Formula, Symmetry, Case, Method, Remark, Result
Se₀.₅₂Ge₀.₂₈S₀.₂ glass, -, -, ML-r2SCAN+rVV10, a learned potential made the glass, per-atom formation energy -0.20 eV per atom
"amorphous SiO₂/HfO₂ with a mixed-oxide dipole layer (75% Ga, 25% In)", -, -, ML-r2SCAN meta-GGA, a learned potential made the glass; this method failed a lab check; the HfO2 is largely crystalline, ΔVth 0.047 V
HfGe₂/O-terminated diamond(111) interface, -, -, ML-r2SCAN with HSE06 band edges, this method failed a lab check, Schottky barrier to the conduction band 3.49 eV
Cs₃SmSb₂(110) surface, P4̄3m, from the bulk band edges, ML-r2SCAN+rVV10, 4f levels left out, ionisation energy 2.44 eV
Nb(110) bonded to B-type pentoxide-structured Ta₂O₅(110), -, -, ML-r2SCAN+rVV10 with HSE06 band edges, -, Schottky barrier to the conduction band 0.73 eV
Sc₂VIr₅C₂, P4/mbm, -, ML-r2SCAN meta-GGA, -, unscreened plasma frequency 3.31 eV
La₆O₈S, R3̄, -, ML-r2SCAN meta-GGA, -, total (electronic + ionic) dielectric constant 20.9
"Mo₃Re on a-Al₂O₃, interfacial oxygen 7 nm⁻²", -, -, ML-r2SCAN meta-GGA, a learned potential made the glass; this method failed a lab check, eWF 4.87 eV
LiHg₂AlS₄, I4̄, "V_S migration, ion charge: -2, path: the easiest", ML-HSE06 on a learned potential's paths, -, migration energy barrier 0.91 eV
ZrCo₆Cu₂P₄(114) surface, Immm, -, ML-r2SCAN meta-GGA, -, E_surf 1.89 J/m2
cubic YPtSb(110) grown on cubic AlAs(110), -, -, ML-r2SCAN+rVV10 with HSE06 band edges, -, valence band lineup (YPtSb measured from AlAs) 1.34 eV
F-43m AlP(100) on I-42d CuAlTe2(110), -, -, ML-r2SCAN+rVV10, this method failed a lab check, work per unit area to separate the interface into two free surfaces 1.25 J/m2
VWO₅(100) surface, Pnma, from the bulk band edges, ML-HSE06 hybrid DFT, -, ionisation energy 8.17 eV
Al alloyed with Zn (T = 800 K), -, -, ML-r2SCAN meta-GGA, -, grain-boundary segregation free energy ΔG_seg -0.16 eV
Cs₆H₂Br₃F, C2/m, -, ML-r2SCAN+rVV10, -, conduction-band effective mass 0.72 m_e
Pm-3m RuAl(110) on P4/mcc TaTe4(100), -, -, ML-r2SCAN+rVV10, this method failed a lab check, work per unit area to separate the interface into two free surfaces 1.64 J/m2